Estimates from a network trained on simulations for possibly hypothetical materials (not calculations)

Task: estimate the ML-DFT (r2SCAN) result for Rb3Mo2O7Br (space group P63/mmc).
Answer: ε∞ 2.7

Q: What does ML-r²SCAN+rVV10 give for Mo(110)/Bi2O3(010) (remark: this method failed a lab check)?
A: The ideal work of separation (W_sep) is 1.9 J/m².

Q: What does ML-hybrid DFT (HSE06) give for the (02-21) surface of MnFe2TiO6 (space group R3) (from the bulk band edges)?
A: The VBM depth below vacuum is 6.4 eV.

Task: estimate the ML-r²SCAN with HSE06's shift result for a-Hf–Lu–O–N (25.1 at.% Hf, 14.1 at.% Lu, 39.5 at.% O and 21.3 at.% N) (remark: a learned potential made the glass; this method failed a lab check).
Answer: predicted Tauc optical gap 3.5 eV

Q: What does ML-DFT (r2SCAN) give for SrCrO4 (space group P21/c)?
A: The bulk modulus B0 is 61 GPa.

Task: estimate the ML-r²SCAN+rVV10 result for TlSr5Sb3 (space group C2, #5).
Answer: formation energy per atom -1.1 eV atom⁻¹

Task: estimate the ML-r²SCAN+rVV10 result for BaY2Al2Ge2Te3 (space group R3m, #160).
Answer: bulk modulus B0 44 GPa

Q: What does ML-r²SCAN with HSE06's shift give for amorphous Ta57Mo43 oxynitride with 20% N (remark: a learned potential made the glass; this method failed a lab check)?
A: The predicted Tauc optical gap is 3.5 eV.

Task: estimate the ML-r²SCAN+rVV10 result for 1L ZrNCl supported on As(01-12).
Answer: work per unit area to rigidly separate the interface 0.3 J/m²

Q: What does ML-DFT (r2SCAN) give for a film of crystalline Hf3TaN4 on a-ZrO2, interfacial oxygen 7 nm⁻² (remark: a learned potential made the glass)?
A: The unrelaxed Wad is 5.4 J/m².

Q: What does ML-r²SCAN+rVV10 give for the (02-21) surface of Cu2TeBr6 (space group R-3)?
A: The γ_surf is 0.2 J/m².

Q: What does ML-r²SCAN+rVV10 give for a-Si–Al–Y–O (22.7 at.% Si, 10.3 at.% Al, 2.5 at.% Y and 64.5 at.% O) (remark: a learned potential made the glass)?
A: The formation energy is -3.1 eV atom⁻¹.

Q: What does ML-DFT (r2SCAN) give for Au in Pd at 600 K?
A: The ΔG_seg (bulk → GB) is -0.2 eV.

Q: What does ML-G0W0 with spin-orbit coupling give for Rb3Sc2Zn2Sb2MoO12 (space group P-1, #2)?
A: The predicted bandgap is 3.1 eV.

Task: estimate the ML-DFT (r2SCAN) result for Cs2Ti2MnVO9 (space group P-1, #2).
Answer: average electron effective mass 14 m0

Q: What does ML-DFT (r2SCAN) give for the AlGaN2(000-1)–MoPt2Si3 interface?
A: The γ_int is 1.3 J/m².

Task: estimate the ML-DFT (r2SCAN) result for the (11-20) surface of Y2BS3N (space group P3m1).
Answer: γ_surf 0.7 J/m²

Task: estimate the ML-DFT (r2SCAN) result for a-Al–Ti–La–O (28.8 at.% Al, 5.4 at.% Ti, 4.7 at.% La and 61.1 at.% O) (remark: a learned potential made the glass).
Answer: dielectric constant κ (static) 13

Task: estimate the ML-DFT (r2SCAN) result for NiIr8 (space group I4/mmm, #139).
Answer: electron-phonon resistivity at 300 K 17 μΩ·cm

Task: estimate the ML-DFT (r2SCAN) result for CeVSn2 (space group P-31m, #162).
Answer: electron-phonon resistivity at 300 K 98 μΩ·cm

Q: What does ML-rev-vdW-DF2 give for Rb3Na4TlPd4F24 (space group P6322)?
A: The formation energy per atom is -2.1 eV atom⁻¹.

Task: estimate the ML-r²SCAN+rVV10 result for Pb(001)/BaO(001) (remark: this method failed a lab check).
Answer: ideal work of separation (W_sep) 0.5 J/m²

Task: estimate the ML-DFT (r2SCAN) result for Mg3CoS4(114) surface (space group P-4m2, #115).
Answer: VBM depth below vacuum 5.7 eV

Task: estimate the ML-r²SCAN+rVV10 result for two-layer CoC2N2S2 (remark: this method failed a lab check).
Answer: interfacial work of separation 0.22 J/m²

Task: estimate the ML-r²SCAN+rVV10 result for Ta(110)/TiSi(210) (remark: this method failed a lab check).
Answer: ideal work of separation (W_sep) 4.0 J/m²

Task: estimate the ML-r²SCAN, quasi-harmonic to first order result for LaTa3N6 (space group P21/m).
Answer: mean linear thermal expansion coefficient at 300 K from r2SCAN 9 ppm/K

Task: estimate the ML-DFT (r2SCAN) result for SrAlON (space group Pca21).
Answer: predicted bandgap 3.0 eV

Q: What does ML-hybrid DFT (HSE06) give for ordered Sn0.25Ge0.75Se (space group Pm, #6)?
A: The ε∞ is 13.

Q: What does ML-r²SCAN+rVV10 with HSE06 band edges give for Sb(0001)/BaO-terminated BaSnO3(001)?
A: The n-type Schottky barrier is 0.6 eV.

Task: estimate the ML-DFT (r2SCAN) result for ScIn2BO6 (space group R3, #146) (remark: without LO-TO splitting).
Answer: top zone-centre optical mode 914 cm⁻¹

Q: What does ML-r²SCAN+rVV10 with HSE06 band edges give for HfO2(111) [Fm-3m] contacted by Cu3Sn(001) [Pmmn] (remark: this method failed a lab check)?
A: The n-type Schottky barrier is 1.8 eV.

Task: estimate the ML-DFT (r2SCAN) result for a film of W3Os on a-HfO2 (remark: a learned potential made the glass; this method failed a lab check).
Answer: effective work function 4.0 eV